# ML estimates for real and hypothetical materials

ML-r2SCAN run on Al3OsY2 in P63/mmc, no. 194 finished: shear modulus G = 71 GPa